rhombohedral Rh₆Fe [R3̄m, rhombohedral]; ML-r2SCAN; maximum local moment m_max: 3.3 μB